Machine-learning estimates, not calculations

Crystal	Space group	Case	Functional	Remark	Result
zinc-blende AlAs	-	complex of a single K atom replacing Al and the Cl-on-As substitution at nearest-neighbour separation	ML-predicted HSE06	shallow levels aren't counted	+2/+1 level relative to the VBM 0.2 eV
rock-salt MgO	-	extra, interstitial hydrogen atom beside carbon in place of one oxygen atom	surrogate HSE06	-	binding energy (positive if they attract) (C_O(0) + H_i(+1) → C_O–H_i(+1)) 1.44 eV
4H-SiC	P63mc	interstitial Mn next to Na at a site normally held by Si	ML-predicted HSE06	shallow levels aren't counted	CBM-referenced depth of ε(0/-1) 1.49 eV
HfSiO4	I41/amd	Cl on O's site next to a vacancy of O	estimated HSE06	-	energy released by the reaction Cl_O(+1) + v_O(+2) → Cl_O–v_O(+3) -0.02 eV